Approximate values from a learned model for known or invented materials (not calculations):

At the ML-DFT (r2SCAN) level, Ti4V2O9 in I4/m (temperature: 300) shows a r2SCAN-BTE orientationally averaged lattice thermal conductivity at 300 K in the isotopically pure limit of 10.3 W/mK.
According to ML-DFT (r2SCAN), K₆CuSi₂O₈ in P1̄ (T = 300 K) has a monoisotopic lattice thermal conductivity of 1.26 W/mK.